formula	method	remark	formation energy [eV/atom]
amorphous tin aluminum zinc oxide (Sn0.53Al0.25Zn0.22O1.655)	ML-r²SCAN+rVV10	a learned potential made the glass	-2.06
amorphous Ge36Sn38Te26	ML-r²SCAN+rVV10	a learned potential made the glass	0.07
amorphous silicon boron hafnium oxide (Si0.58B0.27Hf0.15O1.865)	ML-r²SCAN+rVV10	a learned potential made the glass	-2.96
a-C-N (41 at.% N, balance C, 2.558 g/cm3)	ML-r²SCAN+rVV10	a learned potential made the glass	-0.07
amorphous Hf47Lu37Si9La7 oxide	ML-r²SCAN+rVV10	a learned potential made the glass	-3.70
amorphous Zn65Ag35 oxide	ML-r²SCAN+rVV10	a learned potential made the glass	-1.14
a-Si24.7Ca14.5O54.7N6.1	ML-r²SCAN+rVV10	a learned potential made the glass	-2.94
amorphous Cr36B33Nb31 oxide	ML-r²SCAN+rVV10	a learned potential made the glass	-2.50
Co-B-Si amorphous alloy (25 at.% B and 13 at.% Si, balance Co)	ML-r²SCAN	a learned potential made the glass	-0.08
amorphous In48Te46Se6	ML-r²SCAN+rVV10	a learned potential made the glass	-0.34
amorphous Ni60Zr40	ML-r²SCAN	a learned potential made the glass	-0.33
Mg-C amorphous alloy (34 at.% C, balance Mg, 2.656 g/cm3)	ML-r²SCAN+rVV10	a learned potential made the glass	0.23
a-Se-S-Si (32 at.% S and 29 at.% Si, balance Se)	ML-r²SCAN+rVV10	a learned potential made the glass	-0.45
amorphous zirconium lanthanum hafnium oxide (Zr0.71La0.15Hf0.14O1.925)	ML-r²SCAN+rVV10	a learned potential made the glass	-3.70
amorphous Ti65Ni17B18 oxide	ML-r²SCAN+rVV10	a learned potential made the glass	-2.95
a-(Si0.66Ti0.34)O2	ML-r²SCAN+rVV10	a learned potential made the glass	-3.05